Predictions of a model fitted to DFT for real and hypothetical materials (not calculations)

ML-DFT (PBEsol) gives a (010)-oriented surface of LaAl3Hf2Ta2N10 (Pm) an ionization potential of 4.3 eV.
ML-r2SCAN+rVV10 gives a (010)-oriented surface of Ca3NS (C2/c) an ionization potential of 2.7 eV.
ML-DFT (r2SCAN) gives the (001) surface of BaCdSc2O5 (P4/mmm) an ionization potential of 3.4 eV.
ML-r2SCAN+rVV10 gives the (100) surface of Cd3Sn3Te6P6S7 (C2) an ionization potential of 5.3 eV.
ML-DFT (r2SCAN) predicts that a (010)-oriented surface of TiTe2O8 (C2/m) has an ionization potential of 8.4 eV.
ML-DFT (r2SCAN) gives a (100)-oriented surface of LiSrYSe3 (C2/m) an ionization potential of 5.2 eV.
ML-DFT (r2SCAN) gives the (110) surface of KZn2TeH4F13 (Cm) an ionization potential of 8.0 eV.
ML-r2SCAN+D4 predicts that the (001) surface of GeTeSe3 (Pnma) has an ionization potential of 5.2 eV.
ML-DFT (r2SCAN) gives a (0001)-oriented surface of LuSiSe3 (P-31m) an ionization potential of 6.5 eV.
ML-r2SCAN+rVV10 gives a (111)-oriented surface of Ba3N2 (barium nitride) (Ia-3) an ionization potential of 1.8 eV.
ML-r2SCAN+rVV10 predicts that a (001)-oriented surface of Mg3Zr2O7 (Cmcm) has an ionization potential of 6.4 eV.
ML-DFT (r2SCAN) predicts that a (10-11)-oriented surface of CrNi2AgMo3O14 (P3m1) has an ionization potential of 7.0 eV.
ML-DFT (r2SCAN) gives a (130)-oriented surface of SrLa2O4 (Cmcm) an ionization potential of 4.0 eV.
ML-r2SCAN+U predicts that a (10-11)-oriented surface of K2Ni2Ti2O7 (P-31m) has an ionization potential of 4.4 eV.
ML-DFT (r2SCAN) gives a (101)-oriented surface of SnWO4 (tin tungstate) (Pnna) an ionization potential of 5.6 eV.
ML-DFT (r2SCAN) gives a (010)-oriented surface of CaB4S7 (Pmn21) an ionization potential of 5.4 eV.
ML-DFT (r2SCAN) gives a (0001)-oriented surface of BaMgMo2O8 (P-3m1) an ionization potential of 6.1 eV.
ML-DFT (r2SCAN) predicts that the (110) surface of CuBe4Zn3P5 (Imm2) has an ionization potential of 4.7 eV.
ML-DFT (r2SCAN) gives a (101)-oriented surface of MgAl4Se7 (C2) an ionization potential of 6.1 eV.
ML-DFT (r2SCAN) gives a (10-14)-oriented surface of NaTa(BTe3)2 (R-3) an ionization potential of 5.1 eV.
ML-DFT (r2SCAN) gives a (11-23)-oriented surface of Y(NO3)3 (yttrium nitrate) (R3) an ionization potential of 7.9 eV.
ML-DFT (r2SCAN) gives a (20-1)-oriented surface of Bi2ZrTiO7 (P1) an ionization potential of 6.1 eV.
ML-r2SCAN+rVV10 predicts that a (211)-oriented surface of LiTlZnSe2 (P-43m) has an ionization potential of 5.1 eV.
ML-r2SCAN+rVV10 gives a (10-1)-oriented surface of NaTl3S2 (C2/m) an ionization potential of 4.1 eV.
ML-r2SCAN+rVV10 predicts that the (0001) surface of BaMgCdCl6 (P-31c) has an ionization potential of 7.2 eV.
ML-DFT (r2SCAN) predicts that a (110)-oriented surface of PbZrO4 (Cmmm) has an ionization potential of 7.6 eV.
ML-r2SCAN+U gives a (010)-oriented surface of FeTaO4 (iron(III) tantalate) (Pma2) an ionization potential of 7.5 eV.
ML-DFT (r2SCAN) gives a (001)-oriented surface of SrSc2O4 (strontium scandate) (Pnma) an ionization potential of 5.5 eV.
ML-DFT (r2SCAN) gives a (110)-oriented surface of Ca2MgN2 (I4/mmm) an ionization potential of 3.3 eV.
ML-r2SCAN+rVV10 gives a (001)-oriented surface of Na4TcO5 (P-1) an ionization potential of 2.2 eV.
ML-r2SCAN+rVV10 gives the (10-10) surface of La2Te7P4S3 (P31m) an ionization potential of 5.3 eV.
ML-r2SCAN+rVV10 gives the (023) surface of KCaIBr2 (Cmcm) an ionization potential of 6.3 eV.